Calculated results with some random noise added

According to approximate HSE06, the nearest-neighbour configuration of Ga occupying one Hf site and the W-on-Hf substitution in HfZrO4 [Pc] (an ordered alloy) (remark: a level of Ga_Hf–W_Hf may be missing) has a thermodynamic charge transition level (+2/+1) from the valence band of 0.52 eV.

At the approximate HSE06 level, a complex of lanthanum substituting for aluminum and substitutional yttrium on the aluminum sublattice in α-Al2O3 (remark: some electrons of La_Al–Y_Al(-2) may be the host's own) shows a ε(-1/-2) referenced to the valence band edge of 8.38 eV.

According to approximate HSE06, Ti at a Hf site next to a vacant Hf site in hafnon, HfSiO4 (remark: the host may rearrange around Ti_Hf–v_Hf(+2); the host may rearrange around Ti_Hf–v_Hf(+1)) has a ε(+2/+1) − E_V of -0.34 eV.

According to approximate HSE06, substitutional fluorine on the oxygen sublattice next to nitrogen on the oxygen site in monoclinic HfO2 has a E(+5/+3) − E_VBM of 0.3 eV.